Rough figures, taken from calculations and perturbed at random.

Next is a pair made of N replacing O and Si replacing Al in theta-Al₂O₃ (C2/m), where approximate hybrid DFT (HSE06) puts the transition level below conduction band (+1/0) at about 5.36 eV.
System: a Ni (110) contact to TiS₃ monolayer (remark: the sheet didn't stay whole); functional: approximate r2SCAN+rVV10; unrelaxed work of separation: about 2.4 J/m².
Q: What is the approximate hybrid DFT (HSE06) binding energy (positive if they attract) (O_C(+1) + P_Si(+1) → O_C–P_Si(+2)) for a pair made of O replacing C and P replacing Si in 3C-CSi (F4̄3m)? A: -0.31 eV.
Approximate r2SCAN+rVV10 with HSE06 band edges puts the electron barrier from the lower sheet into the upper for HgI₂/GaSe bilayer at about -0.50 eV.
